{"compound": "Ba4 Hf1 Mn3 O12", "space_group": "R-3m", "system": "T = 300 K", "method": "ML-r²SCAN+U", "τ_median of heat-conducting phonons [ps]": 13.2}
{"compound": "Al1 Cu6 Ta1", "space_group": "P4/mmm", "method": "ML-r²SCAN", "average sound velocity [km s⁻¹]": 2.73}
{"compound": "Cl2 Cr1 F7", "space_group": "C2/c", "method": "ML-r²SCAN+U shifted to the HSE06 gap", "long-wavelength Δn": 0.39}
{"compound": "potassium tellurate", "space_group": "I4/mmm", "method": "ML-r²SCAN shifted to the HSE06 gap", "long-wavelength Δn": 0.039}
{"compound": "Mn4 Si1 Sn1 Ta1", "space_group": "P3m1", "method": "ML-r²SCAN", "E_coh [eV per atom]": 4.25}
{"compound": "C1 Ca4 O6", "space_group": "R-3c", "system": "T = 300 K", "method": "ML-r²SCAN", "κL,c [W m⁻¹ K⁻¹]": 3.49}
{"compound": "Cd1 Cs2 S2", "space_group": "Ibam", "method": "ML-r²SCAN+rVV10", "ZPVE [meV atom⁻¹]": 21.6}
{"compound": "Mo1 Pt1 V6", "space_group": "I4/mmm", "method": "ML-r²SCAN", "universal anisotropy index A^U": 0.226}